# Approximate values from a learned model

[ML-r²SCAN, against HSE06's band edges] hexagonal gallium nitride (GaN) (space group P6_3mc), Br_i: defect's deepest level, from the nearer band edge = 1.03 eV
[ML-r²SCAN+rVV10, against HSE06's band edges] MgZnSe2 (space group P-4m2), As on Se's site: defect's deepest level, from the nearer band edge = 1.24 eV